compound  symmetry  system  theory  result
K6Hf2TiRe2N10  P-1  Ti on N's site  ML-r2SCAN, against HSE06's band edges  defect's deepest level, from the nearer band edge 0.7 eV
AlNi3SbW  R-3m, no. 166  -  ML-r²SCAN  highest plasma frequency 3.7 eV
CaLaTa2Ge3Rh5  P63mc, no. 186  -  ML-r²SCAN  hydrostatic bulk modulus 139 GPa
P63/mmc Ta3AlC2(0001) grown on Fm-3m LaTe(100)  -  -  ML-r2SCAN+rVV10  shortest distance across 2.8 Å
EuIr2B2  Fddd, no. 70  -  ML-r²SCAN  elastic constant (C33) 276 GPa
YZr2TiAuO9  Pc  -  ML-r²SCAN  estimated least direct gap 2.2 eV
Ca8Ge7POs8  P4/nmm, no. 129  -  ML-r²SCAN  size of the spin polarisation at Fermi level 7 %
V2Mn9Ag  P-62m, no. 189  -  ML-r²SCAN  interband ε2 (0.75 eV) 35